Surrogate-model predictions

monoclinic BaBiO$_3$(111) with a cubic ZnS(110) overlayer; ML-estimated r²SCAN+rVV10; interface separation energy: 0.78 J/m2
tetragonal TiAl$_3$(001) with a TiSi$_2$(010) [Cmcm] overlayer; ML-estimated r²SCAN+rVV10; interface separation energy: 3.57 J/m2
hexagonal Tb(10-10) with an orthorhombic BaPd(010) overlayer; ML-estimated r²SCAN+rVV10; interface separation energy: 1.19 J/m2
MgB$_2$(10−11)/Ni(111) interface; ML-estimated r²SCAN+rVV10 (remark: this method has passed no lab check, and failed one on pairs that react); work of interfacial separation per unit area: 4.08 J/m2
tetragonal CdZnTe$_2$(100) [zincblende (110)] with a monoclinic Ag$_2$SiS$_3$(001) overlayer; ML-estimated r²SCAN+rVV10; interface separation energy: 0.37 J/m2
monoclinic ScNbO$_4$(010) with a hexagonal TaB$_2$(0001) overlayer; ML-estimated r²SCAN+rVV10 (remark: this method failed a lab check: work of separation); interface separation energy: 1.97 J/m2
Ni$_2$B(112)/Au(111) interface; ML-estimated r²SCAN+rVV10 (remark: this method has passed no lab check, and failed one on pairs that react); work of interfacial separation per unit area: 3.13 J/m2
cubic Sr$_3$SnO(100) with a rhombohedral LiPb(11-20) overlayer; ML-estimated r²SCAN+rVV10; interface separation energy: 1.16 J/m2